Q: What does ML-r²SCAN+U give for Na2Mn2TlGaF12 in P-4m2 (at 300 K)?
A: The lattice contribution to the thermal diffusivity is 0.44 mm²/s.

Q: What does ML-r²SCAN give for Sr8PtGe2O14 in C2?
A: The stiffness coefficient c$_{44}$ is 37.9 GPa.

Task: estimate the ML-r²SCAN result for ScPd$_4$Ge in No. 65.
Answer: interband imaginary permittivity ε″ at 5 eV 7.91

Task: estimate the ML-r²SCAN result for MnAu$_3$Zn in No. 11.
Answer: reflectance at 633 nm 66.8 %